{"formula": "monoclinic Ca3V2O8(100) on tetragonal ZrO2(001)", "xc": "ML-r2SCAN+rVV10", "remark": "this method failed a lab check", "work per unit area to separate the interface into two free surfaces [J/m^2]": 1.4}
{"formula": "P63/mmc La(0001) on Fm-3m MgS(100), fit 2", "xc": "ML-r2SCAN+rVV10", "remark": "this method failed a lab check", "work per unit area to separate the interface into two free surfaces [J/m^2]": 1.0}